| crystal | functional | volumetric mass density [g/cc] |
|---|---|---|
| non-crystalline MgSiAlTiOx (Mg:Si:Al:Ti = 49:43:5:3) | an ML model of a learned potential | 2.67 |
| amorphous As21Ge3Te69S7 | an ML model of a learned potential | 5.37 |